B₂SeS₂ (No. 9) by ML-r2SCAN meta-GGA => clamped-ion permittivity ε∞ computed with the r2SCAN functional 6.7
osmium(10-10)/bismuth oxychloride monolayer by ML-r²SCAN+rVV10 => unrelaxed work of adhesion 0.6 J m-2
In₀.₀₆₂₅Ga₀.₉₃₇₅As₀.₃₇₅Sb₀.₆₂₅/In₀.₅Al₀.₅As₀.₉₃₇₅Sb₀.₀₆₂₅ interface, pseudomorphic on In₀.₂₅Al₀.₇₅As(001) by ML-HSE06 with spin–orbit coupling (remark: this method failed a lab check) => valence band discontinuity ΔEv (positive if higher in In₀.₀₆₂₅Ga₀.₉₃₇₅As₀.₃₇₅Sb₀.₆₂₅) 0.8 eV
Ba₂AlZrAu₅ (No. 36) by ML-r²SCAN+rVV10 => plasma energy ħω_p 2.7 eV
Rh3Ni4 (I4/mmm) by ML-r2SCAN meta-GGA => estimated E_gap 0.0 eV
ordered Mg₀.₅Cd₀.₅O(01-12) (No. 166) by ML-r²SCAN+rVV10 => ionization potential 6.1 eV
amorphous Si-Sc-Al-O-N (cation ratio Si:Sc:Al = 70:17:13, N/(N+O) = 0.34) by ML-r2SCAN meta-GGA (remark: a learned potential made the glass) => estimated E_gap (incl. tail states) 3.2 eV
beryllium telluride (100)/magnesium antimonate (100) junction by ML-r²SCAN+rVV10 (remark: this method failed a lab check) => ideal work of separation 1.9 J m-2
magnesium selenide (MgSe) (No. 216), La atom occupying a Mg lattice site (La_Mg), in the growth that favours it most by ML-r²SCAN with HSE06 band edges (remark: further charges may be stable) => formation energy for EF in the middle of the band gap 0.7 eV
Gd₃Mg₆NbPt₁₂ (No. 123) by ML-r2SCAN meta-GGA => estimated E_gap 0.0 eV
amorphous SiO2/HfO2 with an oxide layer of 75% Yb and 25% B by ML-r2SCAN meta-GGA (remark: a learned potential made the glass; this method failed a lab check; the HfO2 is largely crystalline) => threshold voltage shift -0.23 V
amorphous K-Hf-O-N (cation ratio K:Hf = 52:48, N/(N+O) = 0.25) by ML-r²SCAN+rVV10 (remark: a learned potential made the glass) => mass per unit volume 6.3 g cm⁻³